# Neural-network predictions for possibly hypothetical materials (not simulated directly)

With ML-r²SCAN+U shifted to the HSE06 gap, we obtain for Cr1 La1 O6 W1 (P-31c) an ideal PCE at 0.5 μm absorber thickness (direct transitions only) of 0.5 %. Calculations on Cs1 Ge4 S8 (C2) with ML-r²SCAN yield a cell volume per atom of 28.4 Å³/atom.